Estimates, from a fitted model

# ML-estimated formation energy [eV/atom]
Co3O2 -0.91
Li2CdTe2 -0.87
bismuth monoxide (BiO) -1.03
aluminum fluoride (AlF4) -3.28
Sc-Pr compound ScPr (Pm-3m, no. 221) -0.09
CaBa6H10BrI3 -1.12
SiCl3 -1.32
RbHCl2 -1.54